1. NaUFCl4 (Pmmn): ML-r2SCAN+U shifted to the HSE06 gap birefringence Δn at long wavelengths 0.069
2. C9K6O8Hf2 (P-1): ML-r2SCAN+rVV10 shifted to the HSE06 gap birefringence Δn at long wavelengths 0.150
3. thallium copper cerium bromide (TlCuCeBr6) (P312): ML-r2SCAN+rVV10 shifted to the HSE06 gap birefringence Δn at long wavelengths 0.181
4. SrTbCo4O7 (Cmc21): ML-r2SCAN+U shifted to the HSE06 gap birefringence Δn at long wavelengths 0.075